A fitted model's guesses for known or invented materials (not simulated directly):

[ML-GGA-PBEsol] CrAl₃N₃ (R3m, No. 160): largest atomic moment = 1.4 μB
[ML-HSEsol] CuAg₇S₁₆ (P1̄, No. 2): largest atomic moment = 0.32 μB
[ML-r²SCAN] Cu₃Ir₈ (C2/m, No. 12): largest atomic moment = 0.30 μB
[ML-GGA-PBEsol] Fe₇Co₂Al (P4/mmm, No. 123): largest atomic moment = 2.5 μB
[ML-r²SCAN] CoNi2Zn3 (Cmmm): largest atomic moment = 1.5 μB
[ML-r²SCAN] HfRuB₄ (Cmmm, No. 65): largest atomic moment = 0.17 μB
[ML-r²SCAN] CrGe (chromium monogermanide) (Amm2, No. 38): largest atomic moment = 2.9 μB
[ML-r²SCAN] Li3MnN2 (Ibam): largest atomic moment = 2.5 μB
[ML-r²SCAN] Sc₂CuGe (Amm2, No. 38): largest atomic moment = 0.13 μB
[ML-r²SCAN] TbNi₄Ca (Cmmm, No. 65) (remark: 4f moments left out): largest atomic moment = 0.25 μB
[ML-r2SCAN+rVV10] Pr₂RuO₅(O₂) (Pmc2₁, No. 26) (remark: 4f moments left out): largest atomic moment = 0.8 μB
[ML-r²SCAN] La8Sc2Re (C2/m): largest atomic moment = 0.38 μB
[ML-r2SCAN+rVV10] Fe3Ru8 (C2/m): largest atomic moment = 2.9 μB
[ML-GGA-PBEsol] Mn₂V₆Zn₃As₁₂Ir₉ (P4/mmm, No. 123): largest atomic moment = 3.3 μB
[ML-r²SCAN] ZrMn₂Ga₂ (I4/mmm, No. 139): largest atomic moment = 3.6 μB
[ML-r2SCAN+U] Ca₃₀FeNbN₃₂ (P4/mmm, No. 123): largest atomic moment = 2.5 μB
[ML-r²SCAN] Mg2Zr6Ta2Cu8Mo5 (C2/m): largest atomic moment = 0.20 μB
[ML-GGA-PBEsol] Ti₂FeZnGa₄ (P2₁/m, No. 11): largest atomic moment = 1.0 μB
[ML-r²SCAN] PuCo2SiGe (Pmmn): largest atomic moment = 5 μB
[ML-r2SCAN+rVV10] GeRu₂O₅ (P2₁/c, No. 14): largest atomic moment = 0.6 μB
[ML-r²SCAN] Y₂Cu(SO₄)₂(TeO₃)₂ (P1̄, No. 2): largest atomic moment = 0.7 μB
[ML-r²SCAN] Co8Ni6Pd3Ir11 (P4/mmm): largest atomic moment = 2.2 μB
[ML-r²SCAN] BiCrO (C2/m): largest atomic moment = 2.8 μB
[ML-r²SCAN] Ba₃MoO₅ (C2/c, No. 15): largest atomic moment = 0.9 μB
[ML-r2SCAN+rVV10] CuGaO(SbO₄) (P2₁/c, No. 14): largest atomic moment = 0.7 μB
[ML-r²SCAN] RbCuCd3Zn7Co2S13 (Cm): largest atomic moment = 2.3 μB
[ML-r²SCAN] Co2CuNi6IrPt3 (P4/mmm): largest atomic moment = 2.2 μB
[ML-r2SCAN+rVV10] NiHfS₃ (P2₁/m, No. 11): largest atomic moment = 1.1 μB
[ML-r2SCAN+rVV10] Y3Cu4Si4 (C2/m): largest atomic moment = 0.11 μB
[ML-r²SCAN] Sc₆Co₁₅Si₇ (R3̄m, No. 166): largest atomic moment = 1.3 μB
[ML-r²SCAN] BaZr₂TeMoPt (P4₂/nbc, No. 133): largest atomic moment = 0.22 μB
[ML-r²SCAN] Li₂Co(CO₃)₂ (Fdd2, No. 43): largest atomic moment = 2.5 μB